Approximate values: calculated results with some random noise added.

In the case of the CuGaSe2(110) [I-42d]/Sr2Ta2O7(010) [Cmcm] interface, the separation work from approximate r2SCAN+rVV10 is about 0.06 J/m^2.
For the selenium dopant replacing silicon at site 1 of atomic plane 2 (coordinated by 4 Si) at the interface between silicon and amorphous Ti0.50Si0.50, sample 19, we find the approximate HSE06 + SOC E_seg (bulk → site) to be -2.12 eV.
For the 2D heterostructure PtO2/GeBi2Te4 (remark: this method failed a lab check: barrier for holes), the valence band offset of the bottom layer with respect to the top layer expected from approximate r2SCAN+rVV10 with HSE06 band edges is 2.82 eV.
For MoTeS on MoSSe (remark: this method failed a lab check: barrier for holes), the valence band offset of the bottom layer with respect to the top layer at the approximate r2SCAN+rVV10 with HSE06 band edges level of theory is 0.60 eV.
Estimated transition level (5+/3+) below Ec for F on O's site next to N on O's site in monoclinic HfO2 (P21/c) (approximate hybrid DFT (HSE06)): 4.53 eV.
Using approximate hybrid DFT (HSE06), we find that the association energy (neutral defects, isolated defects minus complex) for a N–Sn defect pair (N_O–Sn_In) in InGaZnO4 (No. 10, ordered alloy) is 1.75 eV.
Approximate DFT (r2SCAN) puts the highest saddle-point energy for solute jumps for migration of the Ru_Mo–V_Mo pair in bcc Mo at 1.29 eV.
Turning to a ScB12/CdTe(001) Schottky junction (remark: this method failed its lab check), the approximate r2SCAN with HSE06 band edges hole Schottky barrier amounts to about 1.62 eV.
